## bismuth antimonate(100) surface (space group No. 141)
ML-r2SCAN+rVV10 results
valence band maximum below the vacuum level: 7.4 eV

## IrTa<sub>2</sub> (space group No. 164)
ML-r2SCAN meta-GGA results
E<sub>form</sub>: -0.5 eV/atom

## K<sub>2</sub>Na<sub>2</sub>ZnP<sub>2</sub> (space group No. 166)
ML-r2SCAN meta-GGA results
effective mass of holes: 2.3 mₑ

## amorphous 71SiO<sub>2</sub>-29La<sub>2</sub>O<sub>3</sub> (mol%)
ML-r2SCAN meta-GGA results
remark: a learned potential made the glass
ΔE<sub>form</sub>: -3.3 eV/atom

## interface of β-(In<sub>x</sub>Ga<sub>1−x</sub>)<sub>2</sub>O<sub>3</sub> (x = 0.125) with β-(Al<sub>x</sub>Ga<sub>1−x</sub>)<sub>2</sub>O<sub>3</sub> (x = 0.375), (001) orientation, at the in-plane lattice constant of β-Al<sub>1.25</sub>Ga<sub>0.75</sub>O<sub>3</sub>
an ML model of a dielectric-dependent hybrid+SOC results
remark: this method failed a lab check
CBO (β-Al<sub>0.75</sub>Ga<sub>1.25</sub>O<sub>3</sub> − β-In<sub>0.25</sub>Ga<sub>1.75</sub>O<sub>3</sub>): 1.0 eV

## NbRh<sub>3</sub>Mn<sub>2</sub> (space group No. 164)
ML-r2SCAN meta-GGA results
predicted E<sub>gap</sub>: 0.0 eV

## TiSi<sub>2</sub>(001) (Fddd) on top of orthorhombic MgB<sub>4</sub>(100)
ML-r2SCAN+rVV10 results
remark: this method failed a lab check
W<sub>sep</sub>: 1.9 J/m^2

## ZrOs2 on Ga2AsP(110)
ML-r2SCAN meta-GGA results
areal energy density of the interface: 0.5 J/m^2

## Sc<sub>4</sub>Nb<sub>2</sub>O<sub>11</sub> (space group No. 2)
ML-HSE06 with spin-orbit coupling where it matters results
CBM effective mass: 3 mₑ

## Cd<sub>3</sub>Nb<sub>2</sub>O<sub>8</sub>(110) surface (space group No. 64), from the bulk band edges
ML-HSE06 hybrid DFT results
valence band maximum below the vacuum level: 8.2 eV

## gadolinium stannate (space group No. 12), Sn-on-Gd antisite defect (Sn<sub>Gd</sub>)
ML-DD-RSH-CAM results
remark: further charges may be stable
(0/-) acceptor level above the valence band: 5.0 eV

## La<sub>4</sub>InTe<sub>8</sub>Au<sub>2</sub> (space group No. 11)
ML-r2SCAN+rVV10 results
compression modulus: 51 GPa

## amorphous 62.6In<sub>2</sub>O<sub>3</sub>-27.6GeO<sub>2</sub>-9.8HfO<sub>2</sub> (mol%)
ML-r2SCAN meta-GGA results
remark: a learned potential made the glass
static dielectric constant ε<sub>0</sub>: 15

## AgTl<sub>2</sub>CrF<sub>6</sub>(0001) surface (space group No. 164)
ML-r2SCAN meta-GGA results
valence band maximum below the vacuum level: 5.1 eV

## La<sub>3</sub>Pt/a-SiO<sub>2</sub> gate stack
ML-r2SCAN meta-GGA results
remark: a learned potential made the glass; this method failed a lab check
EWF: 3.1 eV

## interface of YInO<sub>3</sub> with BaTiO<sub>3</sub>, (001) orientation, at the in-plane lattice constant of NaTa<sub>0.5</sub>Sb<sub>0.5</sub>O<sub>3</sub>
an ML model of a dielectric-dependent hybrid+SOC results
remark: this method failed a lab check
VBO (YInO<sub>3</sub> − BaTiO<sub>3</sub>): -0.1 eV